Predictions of a model fitted to DFT for materials that may not exist

Formula	Symmetry	Case	Method	Remark	Transition level above valence band (+1/0) [eV]
Cu2MgSiTe3S	Cm	P_{Si} center	ML-HSE	further charges may be stable	0.80
Ba3HfF10	Cmcm	O_{F} center	ML-r2SCAN with HSE06 band edges	further charges may be stable	2.10